Q: What does ML-r2SCAN+rVV10 with HSE06 band edges give for AgMg(110) on Sr-ended SrHfO3(010) (orthorhombic perovskite structure)?
A: The n-type Schottky barrier is 2.2 eV.

Task: estimate the ML-r2SCAN+rVV10 with HSE06 band edges result for La(111) deposited on AlN(10−10).
Answer: n-type Schottky barrier 2.5 eV

Q: What does ML-r2SCAN+rVV10 with HSE06 band edges give for Pb(111) deposited on diamond-type C(111)?
A: The n-type Schottky barrier is 3.8 eV.

Task: estimate the ML-r2SCAN+rVV10 with HSE06 band edges result for Cu(001) deposited on Ti-ended CaTiO3(010).
Answer: n-type Schottky barrier 0.4 eV

Q: What does ML-r2SCAN+rVV10 with HSE06 band edges give for Ag(001) deposited on NaCl(110)?
A: The n-type Schottky barrier is 2.6 eV.

Q: What does ML-r2SCAN+rVV10 with HSE06 band edges give for Mg(0001) on CaCO3(10−14) (calcite structure)?
A: The n-type Schottky barrier is 2.4 eV.

Task: estimate the ML-r2SCAN+rVV10 with HSE06 band edges result for RuAl(110) on NaTaO3(010) (orthorhombic perovskite structure).
Answer: n-type Schottky barrier 0.4 eV

Q: What does ML-r2SCAN+rVV10 with HSE06 band edges give for Re(0001) deposited on NaF(110)?
A: The n-type Schottky barrier is 3.3 eV.

Task: estimate the ML-r2SCAN+rVV10 with HSE06 band edges result for Pd(001) on CaO(001) (rock salt structure).
Answer: n-type Schottky barrier 3.1 eV

Task: estimate the ML-r2SCAN+rVV10 with HSE06 band edges result for Ga(010) on KBr(001) (rock salt structure).
Answer: n-type Schottky barrier 3.1 eV

Task: estimate the ML-r2SCAN+rVV10 with HSE06 band edges result for CuAu(101) deposited on YVO4(100).
Answer: n-type Schottky barrier 0.5 eV

Q: What does ML-r2SCAN+rVV10 with HSE06 band edges give for V(110) on Sb2O3(100) (valentinite structure)?
A: The n-type Schottky barrier is 1.0 eV.